Compound & Symmetry & System & Theory & Remark & Result \\
\hline
MnZn₃Se₄ & #215 & - & ML-r²SCAN+rVV10 & - & hole mass 1.0 m0 \\
Y₂GeN₄F₆ & #190 & - & ML-r²SCANh & - & total (electronic + ionic) dielectric constant 8 \\
tetragonal LuVO₄(100) grown on tetragonal AlInP₂(112) [zincblende (110)], lattice match 2 & - & - & ML-r²SCAN+rVV10 with HSE06 band edges & - & Ev(film) - Ev(substrate) -3.4 eV \\
ZrMgO₃ & #63 & - & ML-DFT-r2SCAN & - & incompressibility 169 GPa \\
RhMoCd6 & P4/mmm & neutral Mo vacancy, Mo-rich & ML-DFT-r2SCAN & - & formation energy E_f 0.0 eV \\
Te₇₈Ga₂₂ glass & - & - & an ML model of a learned potential & - & volumetric mass density 5.4 g/cm3 \\
Mg₂La₂GeAs & #186 & - & ML-DFT-r2SCAN & - & estimated band gap Eg 0.0 eV \\
Nb₃N₅ & #63 & Nᵢ & ML-DFT-HSE06 & further charges may be stable & acceptor ionization energy (0/-) 1.6 eV \\
fcc Ag(100)/monoclinic Al₂Ge₂O₇(111̄) stack & - & - & ML-r²SCAN+rVV10 with HSE06 band edges & this method failed a lab check & Ec − EF at the interface 1.3 eV \\
RhCsF₅ & #74 & - & ML-r²SCAN, quasi-harmonic to first order & - & r²SCAN orientation-averaged coefficient of linear thermal expansion at room temperature 26 ppm/°C \\
Hf & #194 & In as a dilute alloying solute & ML-DFT-r2SCAN & - & solution energy relative to the elemental solute -0.6 eV \\
Al5B3C6 & Cm & - & ML-DFT-r2SCAN & - & estimated band gap Eg 1.5 eV \\
Ba3Co6Te4Se6S2 & P63 & - & ML-r²SCAN+rVV10 & - & hole mass 2.4 m0 \\
SnGe2O6 & C2/c & interstitial Zn & an ML model of the study of a defect (r²SCAN, against HSE06's band edges) & further charges may be stable & formation energy of the defect with the Fermi level at mid-gap, under growth conditions that favour it -1.2 eV \\
Cu2Ti3SiO10 & P21 & - & ML-DFT-r2SCAN & - & r2SCAN-calculated ε_inf 5.3 \\
Zn₂CuMnSb₂ & #122 & (312)-oriented surface & ML-r²SCAN+rVV10 & - & surface energy per unit area 0.9 J m⁻² \\
Al₀.₆₈₇₅In₀.₃₁₂₅As–ZnTe₀.₇₅Se₀.₂₅ heterointerface on a (001) InP substrate & - & - & ML-HSE06 + SOC & this method failed a lab check & Ev(first layer) - Ev(second layer) -0.2 eV \\
Ga₀.₃₇₅In₀.₆₂₅As–AlSb₀.₃₇₅As₀.₆₂₅ heterointerface on a (001) InP substrate & - & - & ML-HSE06 + SOC & this method failed a lab check & Ec(second layer) - Ec(first layer) 0.9 eV \\
amorphous Ge41Se12Te22Sn25 & - & - & ML-r²SCAN with HSE06's shift & a learned potential made the glass; this method failed a lab check & estimated band gap energy by the Tauc method 0.3 eV \\
ZnRbN₃O₉ & #155 & - & ML-DFT-r2SCAN & - & shear modulus 11 GPa \\
Ba3Si5 & Cmcm & - & ML-DFT-r2SCAN & - & shear modulus 26 GPa \\
Cd(AsF6)2 & P1 & F vacancy & ML-r²SCAN+rVV10 with HSE06 band edges & further charges may be stable & acceptor ionization energy (0/-) 4.7 eV \\
SrNd2Sc2O7 & P42/mnm & - & ML-DFT-r2SCAN & - & incompressibility 149 GPa \\
β-Ga₀.₇₅Al₁.₂₅O₃–β-Al₀.₅In₀.₂₅Ga₁.₂₅O₃ heterointerface on a (001) β-Ga₂O₃ substrate & - & - & an ML model of a dielectric-dependent hybrid + SOC & this method failed a lab check & Ec(second layer) - Ec(first layer) -0.9 eV \\